Machine-learning estimates.

Formula & Theory & Remark & Predicted band gap (tail states excluded) [eV] \\
\hline
S-As-Ge-Te glass (29 at.% As, 23 at.% Ge and 13 at.% Te, balance S) & ML-DFT-HSE06 & a learned potential made the glass & 1.91 \\